Estimates, from a fitted model

For each compound: ML-estimated dielectric constant; ML-estimated hardness [gigapascals]; ML-estimated linear thermal expansion coefficient [×10⁻⁶ K⁻¹]; ML-estimated formation energy [eV atom⁻¹]
Na4Mn3Cr6S14: 12.1 3.17 12 -1.09
SiCl3: 3.92 0.80 32 -1.32
BaRuGe3O9 (P-6c2): 9.1 7.0 4.8 -2.01
Bi2NbEuSr2S9: 35.0 2.06 13 -1.39
ZrTaGdO6: 28.6 7.3 6.6 -3.58
ZnB2PtO6: 9.5 10.6 7.5 -1.87
TaTiHoS6: 42.5 2.33 13 -1.54
Na4Ag5Al3O9: 8.4 3.38 14 -1.78
Mn2BaO4: 15.2 7.4 11 -2.43
Cs0.4Rb0.6I (Pm-3m): 6.0 0.155 47 -1.77
Ba2InNbLa0.036O3.6324S2.4216: 27.1 5.1 11 -2.43
SrSnGe3O9: 8.7 6.2 3.2 -2.19
Na2La7K4CsO14: 19.2 4.36 16 -2.94
YNaGe2O6: 9.2 6.6 9 -2.55
Ta4YbTi3Gd3O22: 30.8 7.9 6.4 -3.46
Fe4Si2Bi2O11: 14.8 5.8 9 -1.97
Ti0.63Sn0.37PbO3: 623 4.00 9 -2.18
Ba0.513Eu0.2495Sr0.2495Ti1.01O2.93: 293 8.2 10 -3.46
Sr3CoO4: 13.4 5.6 13 -2.62
YAgO2: 9.8 4.65 4.8 -2.53
Gd4Ge3O12: 12.8 7.2 6.8 -3.02
Fe4BeSi4HO14: 8.2 8.9 7.1 -2.45
Al2Ba3O6: 14.4 6.0 12 -3.30
MnPbO3: 69 5.1 9 -1.62
Sn2CuBa2O7: 13.1 8.1 10 -2.25
SnFe2HfO6: 17.0 8.4 7.4 -2.29
K0.06Ba0.94O2: 13.8 3.26 25 -2.17
CeNaN5O11: 6.1 1.60 24 -0.95
PrNaO2: 18.0 4.68 15 -2.94
S3Br2O14: 7.0 1.98 38 -0.63
Ta2NdNaO7: 40.1 7.7 10 -3.17
Nb3O10P3Si2Sr3: 28.4 8.4 10 -2.68